Estimates for ideal, clean interfaces

crystal & functional & remark & interface separation energy [J/m2] \\
\hline
RuAl (110) (Pm$\bar{3}$m)/YSe (100) (Fm$\bar{3}$m) interface & ML-r2SCAN+rVV10 & - & 2.16 \\
Sr$_{2}$GeSe$_{4}$ (100) (Ama2)/CdSe (11$\bar{2}$0) (P6$_{3}$mc) interface & ML-r2SCAN+rVV10 & - & 0.45 \\
ZrTe$_{2}$ (0001) (P$\bar{3}$m1)/PrMg (110) (Pm$\bar{3}$m) interface & ML-r2SCAN+rVV10 & - & 1.38 \\
P63/mmc Be(0001) on Pa-3 FeS2(100) & ML-r2SCAN+rVV10 & this method failed a lab check: work of separation & 1.33 \\
FePt (001) (P4/mmm)/Pd$_{4}$Se (100) (P$\bar{4}$2$_{1}$c) interface & ML-r2SCAN+rVV10 & - & 4.17 \\
Nb (100) (Im$\bar{3}$m)/Mg$_{2}$PN$_{3}$ (100) (Cmc2$_{1}$) interface & ML-r2SCAN+rVV10 & this method failed a lab check: work of separation & 1.87 \\
Pm-3m NdHg(110) on Pm-3m PrMg(100) & ML-r2SCAN+rVV10 & - & 1.99 \\
YSe (100) (Fm$\bar{3}$m)/SrTiO$_{3}$ (100) (Pm$\bar{3}$m) interface & ML-r2SCAN+rVV10 & this method failed a lab check: work of separation & 2.53 \\